Predictions of a model fitted to DFT (not first-principles results):

[ML-DFT (r2SCAN)] Sr5Ga2Sb in I4/mcm: estimated Eg^SOC = 0.0 eV
[ML-hybrid DFT (HSE06)] K2Rb2CdAs2 in R-3m: estimated Eg^SOC = 1.0 eV
[ML-r2SCAN+rVV10] Se3Sn4 in Fdd2: estimated Eg^SOC = 0.0 eV
[ML-r2SCAN+rVV10] Bi2AlTe3 in P-3m1: estimated Eg^SOC = 0.0 eV
[ML-hybrid DFT (HSE06)] K15BaO(SiN2)7(OH) in Cm: estimated Eg^SOC = 3.2 eV
[ML-hybrid DFT (HSE06)] C11H8Cl2OPbSe in P-1: estimated Eg^SOC = 3.0 eV
[ML-r2SCAN+rVV10] K2Ag2PuSe4 in C2/m: estimated Eg^SOC = 0.2 eV
[ML-DFT (r2SCAN)] Au2Pt9Ga in P4/mmm: estimated Eg^SOC = 0.0 eV